Machine-learning estimates, not calculations

ScB2 (10-11)/Cu3TaS4 (110) / estimated r2SCAN+rVV10 (remark: this method failed a lab check: work of separation) / work of separation 1.53 J/m²
Mg (10-10)/Ti2C (100) / estimated r2SCAN+rVV10 / work of separation 1.81 J/m²
R3m ZrCl2(0001) on R-3m Ba3Nb2O8(0001) / estimated r2SCAN+rVV10 / work of separation 0.19 J/m²
P42/mnm MoO2(101) on R-3c Cr2O3(01-12) / estimated r2SCAN+rVV10 (remark: this method failed a lab check: work of separation) / work of separation 3.4 J/m²
Im-3m Cs(100) on P-4m2 InGaSb2(112) [zincblende (110)] / estimated r2SCAN+rVV10 (remark: this method failed a lab check: work of separation) / work of separation 0.88 J/m²
ZrS (001)/CaMg2N2 (0001) / estimated r2SCAN+rVV10 (remark: this method failed a lab check: work of separation) / work of separation 0.58 J/m²
BaPd (111)/YCo5 (11-21) / estimated r2SCAN+rVV10 / work of separation 2.29 J/m²
MnGa (001)/BaMoO3 (100) / estimated r2SCAN+rVV10 / work of separation 3.4 J/m²